Surrogate-model predictions

At the surrogate r2SCAN level, Vac_{C}-mediated H_{C} diffusion in SiC (F-43m, cubic) (3C, singly positive) shows a migration barrier of 2.87 eV.